# A fitted model's guesses (not first-principles results)

ML-r2SCAN+rVV10 run on barium strontium telluride (BaSr₄Te₅) (space group #139) finished: mean electron mass = 0.38 m_e